Ba2SrAlSi2 (Ibam) / ML-r²SCAN / mean linear thermal expansion at 300 K 15.7 ppm/K
Y2AsO (Pmmn) / ML-r²SCAN / mean linear thermal expansion at 300 K 9.8 ppm/K
double perovskite Ba2ScSbO6 / ML-r²SCAN / mean linear thermal expansion at 300 K 8.4 ppm/K
KRe6Si3P9 (P-1) / ML-r²SCAN+rVV10 / mean linear thermal expansion at 300 K 5.8 ppm/K